{"formula": "trigonal In₂GeTe₄", "sg": "P3̄m1, No. 164", "xc": "ML-HSE06", "electronic permittivity": 11.8}
{"formula": "non-crystalline Mg₅₀Se₂₇Te₂₃", "xc": "ML-r²SCAN+rVV10", "remark": "a learned potential made the glass", "Young's modulus [GPa]": 41.6}
{"formula": "rhombohedral Co₃NiNa₃O₈", "sg": "R3̄m, No. 166", "xc": "ML-r²SCAN+U", "shear modulus [GPa]": 82}
{"formula": "Mg2PoCl2", "sg": "P-3m1", "xc": "ML-r²SCAN+rVV10", "electron effective mass [m_e]": 0.29}
{"formula": "YNi2Zn3", "sg": "P6/mmm", "xc": "ML-r2SCAN", "bulk modulus [GPa]": 120}
{"formula": "amorphous Al67Cu22La11 oxide", "xc": "ML-r²SCAN+rVV10", "remark": "a learned potential made the glass", "formation energy [eV/atom]": -2.98}
{"formula": "1L MoSSe (S side down)/Nb(110) interface", "xc": "ML-r²SCAN+rVV10 with HSE06 band edges", "remark": "this method failed a lab check", "electron barrier [eV]": 0.66}
{"formula": "CaNb₂O₄(100)/BaSe₃(001) stack", "xc": "ML-r²SCAN+rVV10", "remark": "this method failed a lab check", "work of separation [J/m²]": 1.31}
{"formula": "monoclinic Y₃La₂Ge₄", "sg": "P2₁/c, No. 14", "xc": "ML-r2SCAN", "remark": "without LO-TO splitting", "highest zone-center phonon [cm-1]": 199}
{"formula": "non-crystalline 73.4MgO-26.6Al₂O₃ (mol%)", "xc": "ML-r2SCAN", "remark": "a learned potential made the glass", "predicted gap with tail states [eV]": 3.58}
{"formula": "amorphous SiO2/HfO2 with an oxide layer of 75% Ba and 25% Tb", "xc": "ML-r2SCAN", "remark": "a learned potential made the glass; this method failed a lab check; the HfO2 is largely crystalline", "threshold shift [V]": -1.164}
{"formula": "hexagonal In₆CaSrMgO₁₂ (202̄1)", "sg": "P6̄, No. 174", "xc": "ML-r2SCAN", "surface energy [J/m2]": 1.26}
{"formula": "orthorhombic AlGaZr", "sg": "Cmmm, No. 65", "xc": "ML-r2SCAN", "formation energy [eV/atom]": -0.58}
{"formula": "tetragonal PbZnAg₂S₄", "sg": "I4̄, No. 82", "case": "Zn_Pb", "xc": "ML-r²SCAN with HSE06 band edges", "remark": "further charges may be stable", "transition level above valence band (0/-1) [eV]": 0.33}
{"formula": "orthorhombic Mn₄NbMg₃", "sg": "Pmmm, No. 47", "xc": "ML-r2SCAN", "formation energy [eV/atom]": 0.08}
{"formula": "monoclinic Mn₄Ca₇BaGe₈O₄S₂₄", "sg": "Cm, No. 8", "xc": "ML-HSE06", "predicted band gap [eV]": 3.43}
{"formula": "monoclinic SnSiS₃", "sg": "P2₁/c, No. 14", "case": "V_Si, in the growth that favours it most", "xc": "ML-r²SCAN+rVV10 with HSE06 band edges", "remark": "further charges may be stable", "formation energy with Fermi level in mid gap [eV]": 1.23}
{"formula": "MgTi₂O₅(001)/BaPdS₂(010) stack", "xc": "ML-r²SCAN+rVV10 with HSE06 band edges", "valence offset (film less substrate) [eV]": -2.35}
{"formula": "orthorhombic La₃Ge₉Al₂", "sg": "Immm, No. 71", "xc": "ML-r2SCAN", "plasma frequency [eV]": 3.92}
{"formula": "1L PbI₂/NbN(100) interface", "xc": "ML-r²SCAN+rVV10 with HSE06 band edges", "remark": "this method failed a lab check", "electron barrier [eV]": 0.09}
{"formula": "orthorhombic HgY₂S₄ (101)", "sg": "Pnma, No. 62", "xc": "ML-r2SCAN", "ionization potential [eV]": 5.86}
{"formula": "rhombohedral ScAgO₂", "sg": "R3̄m, No. 166", "case": "Mn_Sc", "xc": "ML-r²SCAN with HSE06 band edges", "remark": "further charges may be stable", "transition level above valence band (0/-1) [eV]": 2.36}
{"formula": "Rb₂O(110)/Sb₂Te₃(0001) stack, lattice match 2", "xc": "ML-r²SCAN+rVV10 with HSE06 band edges", "valence offset (film less substrate) [eV]": -0.12}
{"formula": "Ti4FeSi2Mo3", "sg": "R-3m", "xc": "ML-r2SCAN", "remark": "without LO-TO splitting", "highest zone-center phonon [cm-1]": 372}